compound; space group; system; theory; remark; result
Rh(111) on Zr-ended CaZrO3(010) (orthorhombic perovskite structure); -; -; ML-r²SCAN+rVV10 with HSE06 band edges; -; n-type barrier height 2.71 eV
orthorhombic Sn₆Mo₅Fe; Immm, #71; (1 2 3) surface plane; ML-DFT-r2SCAN; -; work function 4.43 eV
orthorhombic La₄PdGa₃; Pmm2, #25; -; ML-DFT-r2SCAN; -; incompressibility 54 GPa
cubic Gd₃GaO₆; Ia3̄, #206; -; ML-r²SCAN+U; -; shear modulus 53 GPa
Sc2Ti19In39; Pmmm; -; ML-DFT-r2SCAN; -; incompressibility 84 GPa
tetragonal AgCd₂GaSe₄; I4̄2m, #121; -; ML-HSE06+SOC; -; hole effective mass 0.76 m0
orthorhombic LaNdHf₂Sb₂O₁₂; Pna2₁, #33; -; ML-r²SCANh; without LO-TO splitting; top zone-centre optical mode 804 cm-1
triclinic Hf₃NiPd₃Rh₂; P1, #1; -; ML-DFT-r2SCAN; -; predicted band gap 0.00 eV
monoclinic VSe₃; P2₁/m, #11; -; ML-r²SCAN+rVV10; without LO-TO splitting; top zone-centre optical mode 346 cm-1
Pmmn TaNi3(010) on P-4m2 AlGaAs2(100) [zincblende (110)]; -; -; ML-r²SCAN+rVV10; this method failed a lab check; work of interfacial separation 3.06 J/m²
Cu(Hg) alloy at 400 K; -; -; ML-DFT-r2SCAN; -; ΔG_seg (bulk → GB) -0.55 eV
monoclinic K₂ThO₃; C2/m, #12; (1 0 0) surface plane; ML-r²SCAN+U; -; surface formation energy 0.46 J/m²